ML-r2SCAN with HSE06 band edges gives ScH2 on Ge(001) (remark: this method failed a lab check) a φBn of 0.38 eV.

ML-DFT (r2SCAN) gives amorphous Ba56P44 oxide (remark: a learned potential made the glass) a dielectric constant κ (static) of 10.9.

ML-DFT (r2SCAN) predicts that a-Si0.54La0.38Al0.08O1.159N0.407 (remark: a learned potential made the glass) has a form. energy of -2.75 eV atom⁻¹.

ML-r2SCAN+U gives Ga3Ni2BiO8 in No. 74 (T = 300 K) a kL (no isotope scattering) of 9.4 W m-1 K-1.

ML-DFT (r2SCAN) gives the (11-2) surface of YGaTiO5 in C2/c (from the bulk band edges) an ionization potential of 7.22 eV.

ML-hybrid DFT (HSE06) predicts that the (010) surface of Sr2HoTlTe6 in P21/c (from the bulk band edges) (remark: 4f levels left out) has an ionization potential of 4.95 eV.

ML-HSE06 + SOC predicts that Si0.125Ge0.875/AlAs0.9375P0.0625 on InP(001) (remark: this method failed a lab check) has a valence band offset of the first layer with respect to the second layer of 1.08 eV.

ML-hybrid DFT (HSE06) predicts that the (11-1) surface of VW2O5F7 in P21/c (from the bulk band edges) has an ionization potential of 10.64 eV.

ML-DFT (r2SCAN) predicts that ordered ScHf0.5Ti0.5Ir2 in No. 25 has an electron-phonon resistivity at 300 K of 10.9 micro-ohm cm.

ML-r2SCAN+rVV10 predicts that Ba14Sr2Te15O in No. 229 (T = 300 K) has a kL (no isotope scattering) of 2.03 W m-1 K-1.

ML-DFT (r2SCAN) predicts that the (1-20) surface of Lu4Hf3O12 in P-1 (from the bulk band edges) has an ionization potential of 6.66 eV.

ML-DFT (r2SCAN) predicts that Mn2SnSe4 in No. 65 (remark: without LO-TO splitting) has an ω_max(Γ) of 221 cm^-1.

ML-DFT (r2SCAN) gives Sr4Ni6Pb3O19 in No. 4 an electron effective mass of 2.8 m₀.

ML-DFT (r2SCAN) gives the PtCoO2/β-Ga2O3(001) interface an areal energy density of the interface of 0.65 J/m².

ML-DFT (r2SCAN) gives a-(Al2O3)0.361(SiO2)0.381(SrO)0.259 (remark: a learned potential made the glass) a form. energy of -3.14 eV atom⁻¹.

ML-hybrid DFT (HSE06) gives Hf-site Nb in BaHfSi3O9 in No. 188 (remark: further charges may be stable) an E(0/+1) - E_VBM of 3.96 eV.

ML-DFT (r2SCAN) gives La6Fe2In in No. 71 a shear modulus G of 15.1 GPa.

ML-DFT (r2SCAN) gives HfRh5Ir4 in No. 123 an E_form of -0.29 eV atom⁻¹.

ML-DFT (r2SCAN) gives Ba4Ta2O9 in No. 165 a high-frequency dielectric constant ε∞ of 3.77.

ML-DFT (r2SCAN) predicts that Sm2GeB2O8 in No. 14 has a shear modulus G of 73 GPa.

ML-r2SCAN+rVV10 with HSE06 band edges predicts that Sr(001) on KBr(001) (rock salt structure) has a φBn of 0.62 eV.

ML-r2SCAN with HSE06 band edges gives La on Ba's site in BaF2 in Fm-3m (remark: further charges may be stable) an E(0/+1) - E_VBM of 8.01 eV.

ML-DFT (r2SCAN) gives In2ScN3 in No. 36 (remark: without LO-TO splitting) an ω_max(Γ) of 656 cm^-1.

ML-DFT (r2SCAN) gives Ba6La2Al4O15 in No. 9 a static dielectric constant κ of 23.3.